Estimated by a model fitted to DFT

Compound	Functional	Remark	Work of separation W_sep [J/m²]
Pm-3m MgPd(110) on P63/mmc ZrNi3(10-11)	ML-r2SCAN+rVV10	-	3.28
P-3m1 AgScSe2(10-10) on P63/mmc InGaO3(0001)	ML-r2SCAN+rVV10	-	0.97
bcc W(110)/Bi2Te2Se(0001)	ML-r2SCAN+rVV10	this method failed a lab check: work of separation	1.63
NbIr(100)/HfTe2(0001)	ML-r2SCAN+rVV10	-	1.58
Mo(100)/Zr(0001)	ML-r2SCAN+rVV10	-	4.78
P-6m2 TaN(10-11) on P42/mnm MgF2(100)	ML-r2SCAN+rVV10	this method failed a lab check: work of separation	1.23
Pn-3m SiC2N4(111) on Fm-3m HfO2(111)	ML-r2SCAN+rVV10	-	1.27
Mo3Ga(100)/GaGeTe(0001)	ML-r2SCAN+rVV10	this method failed a lab check: work of separation	1.73
ThP(100)/Mo(100)	ML-r2SCAN+rVV10	-	3.07
HfGe2(010)/SrPd2(100)	ML-r2SCAN+rVV10	-	2.76
Ti3B4(001)/InGaAs2(100) [zincblende (110)]	ML-r2SCAN+rVV10	this method failed a lab check: work of separation	2.2
Pt3Si(10-1)/Si3Ge(112) [diamond structure (110)]	ML-r2SCAN+rVV10	this method failed a lab check: work of separation	3.12
Fm-3m CsF(100) on R3m InSe(0001)	ML-r2SCAN+rVV10	-	0.17
TiAl(101)/Ag2SO4(011)	ML-r2SCAN+rVV10	this method failed a lab check: work of separation	2.01
TiO(001)/Y2BiO2(103)	ML-r2SCAN+rVV10	-	1.73
Ta2C(01-11)/W5Si3(101)	ML-r2SCAN+rVV10	-	4.79
LaZn(110)/CaCN2(01-12)	ML-r2SCAN+rVV10	this method failed a lab check: work of separation	1.14
Nb(110)/CaMoO4(001) (scheelite type)	ML-r2SCAN+rVV10	this method failed a lab check: a work of adhesion's change between two substrates	2.02
Ti(0001)/Y2SiO5(−111) (X2 oxyorthosilicate type)	ML-r2SCAN+rVV10	this method failed a lab check: a work of adhesion's change between two substrates	1.98
Pd(111)/MgTe2(100)	ML-r2SCAN+rVV10	this method failed a lab check: work of separation	1.87
HfTe2(0001)/hexagonal BN(0001)	ML-r2SCAN+rVV10	this method failed a lab check: work of separation	0.35
CuAu(101) on MoC(10−10) (tungsten carbide structure)	ML-r2SCAN+rVV10	this method has passed no lab check, and failed one on pairs that react	2.95
Nb3Si(100)/Rb2PtC2(10-10)	ML-r2SCAN+rVV10	this method failed a lab check: work of separation	0.97
P-62m TaN(10-11) on P4/mmm CoPt(001)	ML-r2SCAN+rVV10	-	3.88
CoGe(110)/TaAs2(20-1)	ML-r2SCAN+rVV10	-	2.38
ZrB2(10-11)/FePt(001)	ML-r2SCAN+rVV10	-	4.18
Pm-3m YPd3(110) on Fm-3m Co2FeAl(110)	ML-r2SCAN+rVV10	-	3.8
Ru5Si3(100)/Ru(0001)	ML-r2SCAN+rVV10	-	4.88
SiO2(100) (I-42d)/Ba2ZrS4(001)	ML-r2SCAN+rVV10	-	1.7
Al(111)/ReB2(11−20) (rhenium diboride type)	ML-r2SCAN+rVV10	this method has passed no lab check, and failed one on pairs that react	3.65
Ti(0001) on ZrO2(001) (tetragonal zirconia structure)	ML-r2SCAN+rVV10	this method failed a lab check: a work of adhesion's change between two substrates	3.42
RuAl(110)/TiSi2(111) (C54 structure)	ML-r2SCAN+rVV10	this method has passed no lab check, and failed one on pairs that react	3.63